Wherever a method is named below, the value is a machine-learned estimate of what it would give, not a calculation or measurement. Some random noise has been added.

Method: surrogate r2SCAN; property: relaxed adhesion energy (work per area to split the interface, minimized over which surface keeps the impurity); structure: the Ba(110)/VC(110) boundary decorated with 4.6e14 chlorine atoms per square centimetre (remark: not checked against measurements); value: about 2.3 J m⁻².
For an overlayer of RuAl(110) on WB(112) with chlorine impurities at 1.2e15 cm⁻² at the buried interface (remark: not checked against measurements), the separation energy per unit area (after relaxation, impurity kept on the side that minimizes the energy) at the surrogate r2SCAN level of theory is 0.80 J m⁻².
The surrogate r²SCAN+rVV10 value of the separation energy per unit area (after relaxation, impurity kept on the side that minimizes the energy) for the Cr(110)/Ni2Si(100) junction incorporating 0.67 ML of oxygen (remark: this method has passed no lab check, and failed one on pairs that react) is 1.3 J m⁻².
For the relaxed film-substrate work of separation of Rh(001)/β-silicon nitride-type Si3N4(0001) with 1.0e15 manganese atoms per square centimetre between film and substrate (remark: not checked against measurements), surrogate r2SCAN yields 3.4 J m⁻².
The table lists the surrogate r²SCAN+rVV10 relaxed separation energy per unit area for the Pd(001)/TaN-terminated tungsten carbide-type TaN(10-11) stack with 0.42 ML of aluminum between the layers (remark: this method has passed no lab check, and failed one on pairs that react) as 3.19 J m⁻².
With surrogate r²SCAN+rVV10, the relaxed separation work (lower of the values for leaving the impurity on the film or on the substrate) for the RuAl(110)/CaF2(110) stack with an amount of carbon equivalent to 0.58 ML between the layers (remark: this method failed a lab check: a work of adhesion's change between two substrates) is about 0.63 J m⁻².
The surrogate r²SCAN+rVV10 functional places the relaxed separation work (lower of the values for leaving the impurity on the film or on the substrate) for Pd(111) on VB(111) with 6.7 atoms of carbon per square nanometre trapped beneath the film (remark: this method has passed no lab check, and failed one on pairs that react) at about 3.4 J m⁻².
Within surrogate r²SCAN+rVV10, the relaxed adhesion energy (work per area to split the interface, minimized over which surface keeps the impurity) for the Na(110)/Sc2O3(110) stack with an amount of chlorine equivalent to 3/4 ML between the layers (remark: this method failed a lab check: a work of adhesion's change between two substrates) comes to 1.00 J m⁻².
Question: For the Pd(001)/RuO2(100) interface after the addition of 6.0 atoms/nm² of phosphorus (remark: this method has passed no lab check, and failed one on pairs that react), what is the impurity-modified work of separation in surrogate r²SCAN+rVV10? Answer: about 1.8 J m⁻².
Within surrogate r²SCAN+rVV10, the relaxed work of adhesion for a film of NiAl(110) on B-terminated ZrB2(0001) with 11.5 atoms of boron per square nanometre at the interface (remark: this method has passed no lab check, and failed one on pairs that react) comes to about 3.3 J m⁻².
Surrogate r2SCAN predicts the film-substrate work of separation (including relaxation, with the impurity remaining on the surface where it is more stable) for a film of Rh(111) on MgO(110) with nitrogen at 1/3 monolayer coverage at the interface (remark: not checked against measurements) to be 1.01 J m⁻².
